Predictions of a model fitted to DFT (not first-principles results).

Calculations on NaLi2BiPS7 (C2/c) with ML-r2SCAN+rVV10 yield a mean electron effective mass of 1.5 m_e. With ML-r2SCAN+rVV10, we obtain for Zn21.5Sn19O59.5 glass (remark: a learned potential made the glass) a density of 6.2 g/cm³.